# Neural-network predictions for real and hypothetical materials

Crystal, Space group, Theory, Bulk modulus B0 [GPa]
Na₂SbSe, P4/mmm, ML-r2SCAN+rVV10, 35.8
Ca₂IrAs₄, P2₁/c, ML-r2SCAN meta-GGA, 67
ScDyIn₂, Cmmm, ML-r2SCAN meta-GGA, 66
V5O6, I41/amd, ML-r2SCAN meta-GGA, 186
MgHgO₂, R-3m, ML-r2SCAN+rVV10, 107
KPdSe, P2₁/c, ML-r2SCAN meta-GGA, 29.0
Y₃Mg₄Au₄, Immm, ML-r2SCAN meta-GGA, 76
IrCuV₂, P-1, ML-r2SCAN+rVV10, 224
Br₃ZnSn₃Ge₂, P-6m2, ML-r2SCAN meta-GGA, 21.0
VCu4MoPd5, C2/m, ML-r2SCAN meta-GGA, 184
CsSb₆Nb₁₂C₉O₆, P-31m, ML-r2SCAN meta-GGA, 64
ZrCuIn, P-6, ML-DFT (PBEsol), 120
HfGaAlSi, I-4m2, ML-r2SCAN meta-GGA, 118
Zr2Sn3O10, P42/mnm, ML-r2SCAN meta-GGA, 214
C₂₆H₂₈CdCl₄O₈, P-1, ML-r2SCAN+rVV10, 13.7
BaAu₂GaAl, C2/m, ML-r2SCAN meta-GGA, 63
La₄O₄(O₂)₃, C2/m, ML-r2SCAN meta-GGA, 98
Si8GePt3O24, P42/mnm, ML-r2SCAN meta-GGA, 287
Rb2SrTaO3F3, R3m, ML-r2SCAN meta-GGA, 64
Sr₁₁MgV₂₄O₇₂, Pm, ML-r2SCAN meta-GGA, 59
Cs₃I₂ClO₁₂, I4₁/amd, ML-r2SCAN meta-GGA, 26.1
Ba₂ZnSi₂O₇, P-42₁m, ML-r2SCAN+U, 94
MgZn₂O₃, R3, ML-r2SCAN meta-GGA, 139
Hf₁₀Sc₁₂In₂₄Te₃P₁₆, P4, ML-r2SCAN meta-GGA, 78